amorphous Bi0.56Zr0.31Hf0.13O1.72 was studied in ML-r2SCAN with HSE06's shift (remark: a learned potential made the glass; this method failed a lab check), where its predicted Tauc gap equals 3.5 eV.